ML estimates

When CdPb₃S₄ (cadmium lead sulfide) in P4/mmm (at 300 kelvin) is calculated with ML-r2SCAN+rVV10, the isotopically pure lattice thermal conductivity is 1.47 W/(m K).